Estimates only: a machine-learned model predicted what each named method would give, and no value below is a calculation or measurement. Some random noise has been added.

The estimated r2SCAN number for the segregation energy per dopant atom of an interface between Nb5Si3 and SiGe(001) containing P occupying one Si site (remark: an idealized interface) is about -1.7 eV.
In the case of the C interstitial in the interfacial region of LaGe/Si(111) (remark: an idealized interface), the interface segregation energy from estimated r2SCAN is -2.7 eV.
In the case of an extra Ti atom between lattice sites at the plane of contact between Pt2Si and SiGe(110) (remark: an idealized interface), the solute segregation energy (energy with the dopant at its preferred interface site less that with it in the semiconductor) from estimated r2SCAN is -2.0 eV.
With estimated r2SCAN, the best-site segregation energy (interface minus semiconductor interior) for an interstitial Sc atom at the interface of Ge(110) with an overlayer of ZrZn (remark: an idealized interface) is -1.8 eV.
Entry for the Al interstitial located at the Si(110)/Mo boundary (remark: an idealized interface): estimated r2SCAN dopant segregation energy = -2.96 eV.
Question: For the Hf interstitial in the interfacial region of RhGe (MnP type)/SiGe(110) (remark: an idealized interface), what is the interface segregation energy in estimated r2SCAN? Answer: about -3.87 eV.
The value we adopt for the estimated r2SCAN interface segregation energy (lowest-energy interface site minus semiconductor bulk site) of Zr at an interstitial site at the junction of Nb (bcc) and Ge(111) (remark: an idealized interface) is about -3.5 eV.
Our estimated r2SCAN estimate of the interfacial segregation energy (energy at the preferred interface site, taking the semiconductor interior as zero) for the Ta interstitial at the Si(001) face beneath a layer of Lu5Si3 (remark: an idealized interface) is -3.0 eV.
We consider the F_i defect where Gd3Si5 meets Si(110) (remark: an idealized interface), for which the estimated r2SCAN segregation energy (minimum dopant energy over interface sites minus its energy within the semiconductor) is -2.8 eV.
Here the dopant segregation energy for an interface between Ni2Si (Co2Si type) and Ge(110) containing interstitial Pt (remark: an idealized interface) is given by estimated r2SCAN as about -2.03 eV.
Within estimated r2SCAN, the interfacial segregation energy (energy at the preferred interface site, taking the semiconductor interior as zero) for substitutional B at the interface of TiAl2 on Si(001) (remark: an idealized interface) comes to about -1.4 eV.
We report the estimated r2SCAN segregation energy per atom (most stable interface position minus a position inside the semiconductor) for the vanadium interstitial at the interface of Si(001) with an overlayer of PtGe2 (CaCl2 type) (remark: an idealized interface) as -1.4 eV.
This section concerns a substitutional P atom at the interface of Si(110) with an overlayer of Al (remark: an idealized interface), whose best-site segregation energy (interface minus semiconductor interior) in estimated r2SCAN is -1.4 eV.
The entry for Te substituting for Si at the buried interface of LaGe-covered Si(110) (remark: an idealized interface) records the estimated r2SCAN segregation energy (best interface site versus semiconductor bulk, negative values favour pile-up) as -2.9 eV.
If you need the interfacial segregation energy (energy at the preferred interface site, taking the semiconductor interior as zero) for one B atom in an interstitial position at the interface of amorphous Al0.6Hf0.4O1.7 on SiGe(001) (remark: an idealized interface; a learned potential made the glass), estimated r2SCAN gives -2.2 eV.
Using estimated r2SCAN, we find that the solute segregation energy (energy with the dopant at its preferred interface site less that with it in the semiconductor) for Zn substituting for Ge in the interfacial region of Yb (fcc)/Ge(110) (remark: an idealized interface) is -0.7 eV.
